Machine-learning estimates, not calculations

| crystal | symmetry | system | method | remark | result |
|---|---|---|---|---|---|
| 4H-SiC | - | chlorine in place of one carbon atom next to a nitrogen atom occupying a carbon site | ML-predicted HSE06 | shallow levels aren't counted | 0/-1 level, VBM-referenced 3.11 eV |
| monoclinic HfO2 | P21/c | Hf monovacancy and a single Al atom replacing Hf on neighbouring sites | ML-estimated HSE06 | - | pair binding energy for a Fermi level at the conduction band's bottom -0.01 eV |
| monoclinic ZrO2 | - | O_i interstitial beside a potassium interstitial | ML-estimated HSE06 | shallow levels aren't counted | ε(+1/-1) − E_V 2.17 eV |
| alpha-quartz SiO2 | - | 1NN complex of Cd at a site normally held by Si with the Hf_Si substitutional defect | ML-estimated HSE06 | - | binding energy (positive if they attract) (Cd_Si(+1) + Hf_Si(0) → Cd_Si–Hf_Si(+1)) 0.55 eV |
| θ-Al2O3 | - | C_Al-Hf_Al complex | ML-HSE06 | - | binding energy for C_Al(-1) + Hf_Al(0) → C_Al–Hf_Al(-1) 1.86 eV |
| c-Si | - | complex of S on the Si site and a Na_i interstitial | ML-predicted HSE06 | - | pair binding energy (S_Si(0) + Na_i(+1) + e⁻ → S_Si–Na_i(0)) 0.78 eV |